Estimates from a network trained on simulations (not calculations):

Ca2Bi2O2Se3 [C2/m] was studied in ML-r2SCAN and r2SCAN+rVV10, where its total (electronic + ionic) dielectric constant equals 47.6.
Within ML-r2SCAN, tetragonal Cd₃Al₂O₆ [#139] is found to have a total (electronic + ionic) dielectric constant of 15.5.
Within ML-HSE06, monoclinic calcium sulphate (CaSO₄) [#14] is found to have a total (electronic + ionic) dielectric constant of 9.1.
triclinic C₁₀H₁₄CdN₈O₂ [#2] was studied in ML-HSEsol, where its total (electronic + ionic) dielectric constant equals 4.01.
Gd3RuO7 [Cmcm] was studied in ML-r2SCAN, where its total (electronic + ionic) dielectric constant equals 40.4.
Within ML-r2SCAN+U+rVV10 and HSE06, Ca5I6F4 [P1] is found to have a total (electronic + ionic) dielectric constant of 7.9.
Within ML-r2SCAN, tetragonal Sr₃Sn₂O₇ [#139] is found to have a total (electronic + ionic) dielectric constant of 25.1.
Within ML-PBEsol+U, monoclinic Cs₂USn₃O₁₂ [#4] is found to have a total (electronic + ionic) dielectric constant of 12.6.
Within ML-r2SCAN and r2SCAN+rVV10, monoclinic C₇H₆Te₄Zn [#15] is found to have a total (electronic + ionic) dielectric constant of 6.18.
Within ML-r2SCAN+U and HSE06, cubic Mn₃In₃TiSbO₁₂ [#198] is found to have a total (electronic + ionic) dielectric constant of 15.5.
Within ML-r2SCAN+U and HSE06, triclinic CuPtF₆ [#2] is found to have a total (electronic + ionic) dielectric constant of 5.20.
Within ML-r2SCAN and HSE06, cubic Ba₂ZnIrO₆ [#225] is found to have a total (electronic + ionic) dielectric constant of 24.1.
Within ML-r2SCAN and r2SCAN+rVV10, monoclinic Na₂Pb₃S₄ [#12] is found to have a total (electronic + ionic) dielectric constant of 34.3.
monoclinic In₂Ge₂S₇ [#14] was studied in ML-r2SCAN, where its total (electronic + ionic) dielectric constant equals 10.6.
tetragonal NaCr₃CoP₂O₁₀ [#123] was studied in ML-r2SCAN+U and PBEsol+U, where its total (electronic + ionic) dielectric constant equals 10.4.
Mg2TeS [I-42d] was studied in ML-r2SCAN, where its total (electronic + ionic) dielectric constant equals 7.2.
trigonal LaMgCuP₂ [#156] was studied in ML-r2SCAN and r2SCAN+rVV10, where its total (electronic + ionic) dielectric constant equals 20.7.
Within ML-r2SCAN, Ba2SrO3 [Immm] is found to have a total (electronic + ionic) dielectric constant of 41.7.
Within ML-r2SCAN+U and HSE06, monoclinic CdMoF₅ [#15] is found to have a total (electronic + ionic) dielectric constant of 6.6.
Within ML-r2SCAN+rVV10 and HSE06, trigonal NaMn(SCN)₃·3H₂O [#147] is found to have a total (electronic + ionic) dielectric constant of 5.99.
AcMo(BO3)2 [R-3] was studied in ML-r2SCAN+U and HSE06, where its total (electronic + ionic) dielectric constant equals 11.6.
Within ML-r2SCAN+U and HSE06, monoclinic Ca₃As₂(SeO₃)₆ [#4] is found to have a total (electronic + ionic) dielectric constant of 8.0.
Within ML-r2SCAN+rVV10, monoclinic Na₂Mg₃Te₄ [#6] is found to have a total (electronic + ionic) dielectric constant of 9.7.
Within ML-r2SCAN, RuAsSe [P21/c] is found to have a total (electronic + ionic) dielectric constant of 26.7.